Surrogate-model predictions

| Crystal | Space group | Case | Theory | Remark | Result |
|---|---|---|---|---|---|
| silicon (Si) | - | Zn_Si–Naᵢ | ML-predicted hybrid DFT (HSE06) | - | E_bind (Fermi level at the conduction band minimum, isolated defects minus complex) 1.12 eV |
| alpha-Al2O3 | R-3c | C on Al's site next to S on O's site | ML-estimated hybrid DFT (HSE06) | - | E_bind (neutral defects, isolated defects minus complex) 1.99 eV |
| alpha-quartz silica | - | Sr_Si–V_Si | ML-estimated hybrid DFT (HSE06) | shallow levels aren't counted | (3-/4-) charge transition level below the CBM 1.4 eV |
| ordered Hf₀.₅Zr₀.₅O₂ | Pc | As_O–Ca_Zr, ordered arrangement of the alloy atoms | ML-estimated hybrid DFT (HSE06) | - | E_bind (As_O³⁺ + Ca_Zr²⁻ -> (As_O–Ca_Zr)¹⁺, isolated defects minus complex) 1.6 eV |